Machine-learning estimates, not calculations

Cmcm DyCl3(021) on P-3m1 Cs2PtC2(10-10) was studied in ML-estimated r²SCAN+rVV10, where its work of interfacial separation equals 0.4 J/m².

Within ML-estimated r²SCAN+rVV10, NiMnSb(110) on CuGaS2(110) (remark: this method failed a lab check: work of separation) is found to have a work of interfacial separation of 1.12 J/m².